Machine-learning estimates, not calculations

ML-r2SCAN+rVV10 gives nickel(110)/tantalum disilicide (10-11) a work of separation of 5.01 J m⁻².
ML-r2SCAN+rVV10 gives P63/mmc Hf(0001) on I-42d CuInSe2(101) (remark: this method failed a lab check: work of separation) a work of separation of 2.92 J m⁻².
ML-r2SCAN+rVV10 gives zirconium silicon selenide (001)/Ba4Sb2O(001) (remark: this method failed a lab check: work of separation) a work of separation of 0.56 J m⁻².
ML-r2SCAN+rVV10 predicts that Ni3Sn4(100)/PtTe(0001) has a work of separation of 1.5 J m⁻².